# Neural-network predictions

- amorphous Si92Ta8 oxide: ML-DFT-r2SCAN (remark: a learned potential made the glass) energy of formation (E_form) -2.92 eV per atom
- glassy silicon tantalum titanium yttrium oxide (Ta/(Si+Ta+Ti+Y) = 0.3, Ti/(Si+Ta+Ti+Y) = 0.21, Y/(Si+Ta+Ti+Y) = 0.16): ML-DFT-r2SCAN (remark: a learned potential made the glass) energy of formation (E_form) -3.07 eV per atom
- glassy SiTaMgON (16.3 at.% Si, 14.5 at.% Ta, 5.4 at.% Mg, 42.7 at.% O and 21 at.% N): ML-DFT-r2SCAN (remark: a learned potential made the glass) energy of formation (E_form) -2.23 eV per atom
- amorphous Sb21S57Te22: ML-r²SCAN+D3 (remark: a learned potential made the glass) energy of formation (E_form) -0.04 eV per atom
- amorphous Al42Sr26Si21Mg11 oxide: ML-DFT-r2SCAN (remark: a learned potential made the glass) energy of formation (E_form) -3.14 eV per atom
- amorphous As74Sr26 oxide: ML-DFT-r2SCAN (remark: a learned potential made the glass) energy of formation (E_form) -2.16 eV per atom
- glassy Te-S-Ge (24 at.% S and 21 at.% Ge, balance Te): ML-r²SCAN+D3 (remark: a learned potential made the glass) energy of formation (E_form) -0.04 eV per atom
- amorphous As50Sr43Mg7 oxynitride with 14% N: ML-DFT-r2SCAN (remark: a learned potential made the glass) energy of formation (E_form) -2.34 eV per atom